# A fitted model's guesses (not simulated directly)

[ML-r²SCAN+rVV10] 1L α-In2Se3 (octahedral In down) supported on Hf(0001): ideal work of separation (unrelaxed) = 6.13 J/m^2
[ML-r²SCAN+rVV10] 1L α-In2Se3 (tetrahedral In down) supported on CoSi2(110): ideal work of separation (unrelaxed) = 0.82 J/m^2
[ML-r²SCAN+rVV10] 1L PtTe2 supported on NbC(100): ideal work of separation (unrelaxed) = 0.88 J/m^2
[ML-r²SCAN+rVV10] 1L MoSSe (S side down) supported on Ni(100): ideal work of separation (unrelaxed) = 1.79 J/m^2
[ML-r²SCAN+rVV10] 1L WSe2 supported on Ga(010): ideal work of separation (unrelaxed) = 0.42 J/m^2
[ML-r²SCAN+rVV10] 1L BiOBr supported on Re(0001): ideal work of separation (unrelaxed) = 0.57 J/m^2
[ML-r²SCAN+rVV10] 1L Sb2Te3 supported on RuAl(110): ideal work of separation (unrelaxed) = 2.36 J/m^2
[ML-r²SCAN+rVV10] 1L PdSe2 supported on TiN(100): ideal work of separation (unrelaxed) = 1.42 J/m^2
[ML-r²SCAN+rVV10] monolayer HfS2 on Ti2CCl2: ideal work of separation (unrelaxed) = 0.24 J/m^2
[ML-r²SCAN+rVV10] 1L InSe supported on NiSi2(110): ideal work of separation (unrelaxed) = 0.33 J/m^2
[ML-r²SCAN+rVV10] 1L MoTe2 supported on Bi(01-12): ideal work of separation (unrelaxed) = 0.36 J/m^2
[ML-r²SCAN+rVV10] 1L SnS2 supported on Co(10-10): ideal work of separation (unrelaxed) = 5.77 J/m^2
[ML-r²SCAN+rVV10] monolayer WSSe (Se side down) on NiSi2(111): ideal work of separation (unrelaxed) = 0.36 J/m^2
[ML-r²SCAN+rVV10] monolayer InSe on TiN(100): ideal work of separation (unrelaxed) = 0.60 J/m^2
[ML-r²SCAN+rVV10] 1L h-BN supported on ZrSiTe: ideal work of separation (unrelaxed) = 0.25 J/m^2
[ML-r²SCAN+rVV10] 1L PdS2 supported on TiN(100): ideal work of separation (unrelaxed) = 1.14 J/m^2